Estimates, from a fitted model

ML-estimated band gap [eV]
AgEuPO3 | 2.32
SbSeF | 2.00
CuGa0.6Cr0.4O2 | 2.86
Rb2WBr5.28Cl0.72 | 1.35
NdCa2N2Cl | 2.29
Sr2Cd0.4Zn0.6P2 | 1.65
CuZr2NaF11 | 4.24
Ga1.95Cu0.2S2.8 | 2.54
InAg1.75Sb5.75Te0.08Se10.92 | 0.92
Ga2SiMn0.2Pb0.8Se6 | 2.12
TlTe0.8Se0.2 | 0.35
AgGa0.75Al1.25Te3Br | 1.99
ZnBa2SeO6 | 3.47
Zn1.86Bi0.14O | 1.50
Ca2CoH2(SeO)2 | 2.33
K3H2Se2NO7 | 4.32
Sr2SiTe2Se2 | 1.86
Mg0.7Ni0.3O | 4.38
SnAlNaS4 | 2.88
AlInSrSe4 [#125] | 2.87
FeO2Ag2 | 1.11
Cu2.85Mg0.15NO0.396 | 1.57
Cd12Ge15.3Sn1.7Bi8O58 | 3.23
TbAs2ClO4 | 3.35
In0.2Co2.8O4 | 1.44
In0.98Ga0.02CuS2 | 1.51
PbTe0.9Se0.1 | 0.26
Ga3AgAs2Se2 | 1.17
Cs2MgSi0.25Ge2.75Se8 | 2.17
Ag5AsS4Cl2 [#38] | 2.11
GdB2BrO4 | 5.51
WKCsO4 | 5.40